Machine-learning estimates, not calculations

surrogate HSE06 gives the Ca_C-V_C pair, q = 0 in SiC (P63mc) (4H) a rate-limiting migration barrier of 5.11 eV.